# Neural-network predictions for real and hypothetical materials

Compound	Space group	System	Theory	Work function φ [eV]
LuMnCo2Si2	P21/m	(101) surface	ML-r²SCAN	3.53
Pt2 Ra4 Se1	R-3m, rhombohedral	(10-14) facet	ML-r²SCAN	2.28